Estimated by a model fitted to DFT

Ba2MgWO6(111)/hexagonal MoS2(0001); surrogate r²SCAN+rVV10; work of separation 0.5 J/m²
Er2O2Se(0001)/BaCu4S3(010); surrogate r²SCAN+rVV10; work of separation 0.5 J/m²
HfH2(101)/V2AlC(10-10); surrogate r²SCAN+rVV10; work of separation 2 J/m²
TaB(111)/InN(10-10); surrogate r²SCAN+rVV10 (remark: this method failed a lab check: work of separation); work of separation 3.2 J/m²
I4/mcm Co2B(101) on P21/m TiS3(10-1); surrogate r²SCAN+rVV10 (remark: this method failed a lab check: work of separation); work of separation 1.9 J/m²
Ti2AlN(0001)/LaPb3(110); surrogate r²SCAN+rVV10; work of separation 2.7 J/m²
InP(110)/Sr3Sn2O7(100); surrogate r²SCAN+rVV10; work of separation 0.6 J/m²
Ta5N6(0001)/YbHg(110); surrogate r²SCAN+rVV10; work of separation 2.3 J/m²